Estimated by a model fitted to DFT

According to ML-r2SCAN+rVV10, rock salt-structured NaCl (110) with a Zn (0001) overlayer (remark: this method failed a lab check: a work of adhesion's change between two substrates) has a work of separation of 0.4 J/m².
At the ML-r2SCAN+rVV10 level, α-Ta (100) on a rhombohedral CaCN2 (11-20) substrate (remark: this method failed a lab check: work of separation) shows a work of separation of 1.5 J/m².
At the ML-r2SCAN+rVV10 level, Cu3Au(111) on B-ended YB2(0001) (aluminium diboride structure) (remark: this method has passed no lab check, and failed one on pairs that react) shows a work of separation of 3.9 J/m².
According to ML-r2SCAN+rVV10, tetragonal CuMnAs (001) on a TiSi2 (010) (Cmcm) substrate has a work of separation of 3.3 J/m².
At the ML-r2SCAN+rVV10 level, face-centered cubic Au (100) on a half-Heusler TmNiSb (110) substrate (remark: this method failed a lab check: work of separation) shows a work of separation of 2.3 J/m².
At the ML-r2SCAN+rVV10 level, K(110) on MgGa2O4(001) (spinel structure) (remark: this method failed a lab check: a work of adhesion's change between two substrates) shows a work of separation of 0.6 J/m².
According to ML-r2SCAN+rVV10, cubic antiperovskite Sr3BiN (110) on a cubic LaAlO3 (110) substrate has a work of separation of 0.8 J/m².
According to ML-r2SCAN+rVV10, tetragonal MoSi2 (101) on a β-MoTe2 (001) substrate has a work of separation of 0.8 J/m².